Estimates for ideal, clean interfaces

P63/mmc TiSe(10-10) on Pm-3m RbCaF3(110)
functional: estimated r2SCAN+rVV10
remark: this method failed a lab check: work of separation
work of separation (WoS): 0.94 J m-2

Fd-3m PrPt2(111) on Pnma BaCO3(001)
functional: estimated r2SCAN+rVV10
remark: this method failed a lab check: work of separation
work of separation (WoS): 1.21 J m-2

NiAl(110) on PtCoO2(01−12) (delafossite structure)
functional: estimated r2SCAN+rVV10
remark: this method has passed no lab check, and failed one on pairs that react
interfacial cleavage energy: 2.55 J m-2

Mo3Ga (110) (Pm-3n) on Cu (110) (Fm-3m)
functional: estimated r2SCAN+rVV10
work of separation (WoS): 4.1 J m-2

TaP (001) (I4_1md) on TaAs (001) (I4_1md)
functional: estimated r2SCAN+rVV10
work of separation (WoS): 6.53 J m-2

W (110) (Im-3m) on SrPo (100) (Fm-3m)
functional: estimated r2SCAN+rVV10
remark: this method failed a lab check: work of separation
work of separation (WoS): 1.28 J m-2

InAs (110) (F-43m) on CuInSe2 (101) (I-42d)
functional: estimated r2SCAN+rVV10
work of separation (WoS): 0.65 J m-2

Ta (111) (Im-3m) on Pb2OClF (010) (Cmme)
functional: estimated r2SCAN+rVV10
remark: this method failed a lab check: work of separation
work of separation (WoS): 1.04 J m-2

NiB (110) (Cmcm) on CrB (111) (Cmcm)
functional: estimated r2SCAN+rVV10
work of separation (WoS): 3.98 J m-2

Ni3Sn4 (100) (C2/m) on Ge (100) (Fd-3m)
functional: estimated r2SCAN+rVV10
remark: this method failed a lab check: work of separation
work of separation (WoS): 2.45 J m-2

KNbO3 (010) (Amm2) on SnO2 (100) (P4_2/mnm)
functional: estimated r2SCAN+rVV10
work of separation (WoS): 1.37 J m-2

GeTe (111) (Fm-3m) on SrS (100) (Fm-3m)
functional: estimated r2SCAN+rVV10
work of separation (WoS): 0.37 J m-2

BaSrTi2O6 (100) (I4mm) [perovskite (110)] on SrSnO3 (001) (Pnma)
functional: estimated r2SCAN+rVV10
work of separation (WoS): 2.89 J m-2

Os (0001) (P6_3/mmc) on GeS (100) (Pnma)
functional: estimated r2SCAN+rVV10
remark: this method failed a lab check: work of separation
work of separation (WoS): 1.72 J m-2

ZrTe2 (0001) (P-3m1) on PdGe (111) (Pnma)
functional: estimated r2SCAN+rVV10
work of separation (WoS): 0.95 J m-2

Li3Sb (111) (Fm-3m) on RbLuSe2 (10-14) (R-3m)
functional: estimated r2SCAN+rVV10
work of separation (WoS): 0.6 J m-2

ThTe (111) (Pm-3m) on MoS2 (0001) (P6_3/mmc)
functional: estimated r2SCAN+rVV10
remark: this method failed a lab check: work of separation
work of separation (WoS): 1.65 J m-2

TbN (100) (Fm-3m) on ZrO2 (001) (P4_2/nmc)
functional: estimated r2SCAN+rVV10
work of separation (WoS): 1.72 J m-2

P63/mmc Er(10-11) on I4/mmm La2O2Te(103)
functional: estimated r2SCAN+rVV10
remark: this method failed a lab check: work of separation
work of separation (WoS): 1.52 J m-2

P63/mmc Ti2GaC(0001) on I41md NbAs(101)
functional: estimated r2SCAN+rVV10
work of separation (WoS): 3.82 J m-2

RbYS2 (10-11) (R-3m) on As2Te3 (001) (C2/m)
functional: estimated r2SCAN+rVV10
work of separation (WoS): 0.39 J m-2

As2O5 (100) (P2_12_12_1) on AlInAs2 (100) (P-4m2) [zincblende (110)]
functional: estimated r2SCAN+rVV10
work of separation (WoS): 1.5 J m-2

Zr2InN (10-10) (P6_3/mmc) on GaSe (0001) (P-6m2)
functional: estimated r2SCAN+rVV10
remark: this method failed a lab check: work of separation
work of separation (WoS): 0.62 J m-2

Hf3Al3C5 (0001) (P6_3/mmc) on YAg (111) (Pm-3m)
functional: estimated r2SCAN+rVV10
work of separation (WoS): 2.56 J m-2

Ta3AlC2 (0001) (P6_3/mmc) on InP (111)B (F-43m)
functional: estimated r2SCAN+rVV10
remark: this method failed a lab check: work of separation
work of separation (WoS): 3.51 J m-2

P21212 Pd7Se4(110) on Pna21 ZnGeN2(100)
functional: estimated r2SCAN+rVV10
remark: this method failed a lab check: work of separation
work of separation (WoS): 1.72 J m-2

NiSi2 (110) (Fm-3m) on BaSrTi2O6 (100) (I4mm) [perovskite (110)]
functional: estimated r2SCAN+rVV10
remark: this method failed a lab check: work of separation
work of separation (WoS): 1.83 J m-2

Re (10-11) (P6_3/mmc) on ZrS3 (001) (P2_1/m)
functional: estimated r2SCAN+rVV10
remark: this method failed a lab check: work of separation
work of separation (WoS): 2.38 J m-2

BaSnO3 (100) (Pm-3m) on Ag2BaGeS4 (001) (I-42m)
functional: estimated r2SCAN+rVV10
work of separation (WoS): 0.65 J m-2

NbC (100) (Fm-3m) on GaS (0001) (P6_3/mmc)
functional: estimated r2SCAN+rVV10
remark: this method failed a lab check: work of separation
work of separation (WoS): 0.61 J m-2

Pt (111) (Fm-3m) on NbGe2 (10-10) (P6_222)
functional: estimated r2SCAN+rVV10
work of separation (WoS): 3.91 J m-2

P4/mmm TiAl(101) on P-62m Pd2Si(11-21)
functional: estimated r2SCAN+rVV10
work of separation (WoS): 3.52 J m-2